HfNi2Ga on Si(111), with segregated Ge by ML-r2SCAN with HSE06 band edges (remark: this method failed a lab check) -> electron barrier 0.42 eV
K2ThTiTl2O6 (C2), (111) surface by ML-DFT-r2SCAN -> surface energy 0.47 J/m²